Learned estimates of DFT results for possibly hypothetical materials

We ran ML-r2SCAN+rVV10 on Y2BiO2(001)/CuInTe2(001) (remark: this method failed a lab check) and found that its work of separation per unit area is 2.14 J m⁻².
We ran ML-r2SCAN+rVV10 on B4C(010)/Te(10-10) (remark: this method failed a lab check) and found that its work of separation per unit area is 2.30 J m⁻².
We ran ML-r2SCAN+rVV10 on Fddd TiSi2(111) on P42/m PdS(110) (remark: this method failed a lab check) and found that its work of separation per unit area is 1.87 J m⁻².
We ran ML-r2SCAN+rVV10 on Pd(110)/NbP(001) (remark: this method failed a lab check) and found that its work of separation per unit area is 4.90 J m⁻².
We ran ML-r2SCAN+rVV10 on Sb(0001)/MoP(0001) (remark: this method failed a lab check) and found that its work of separation per unit area is 2.62 J m⁻².
We ran ML-r2SCAN+rVV10 on Fm-3m VN(100) on R-3m CdCl2(0001) (remark: this method failed a lab check) and found that its work of separation per unit area is 0.36 J m⁻².
When LiO(11-20)/Bi2Te2S(0001) is calculated with ML-r2SCAN+rVV10 (remark: this method failed a lab check), the work of separation per unit area is 0.34 J m⁻².
When Pm-3m Sc3InN(110) on I-42m Cu2CdSnS4(001) is calculated with ML-r2SCAN+rVV10 (remark: this method failed a lab check), the work of separation per unit area is 2.83 J m⁻².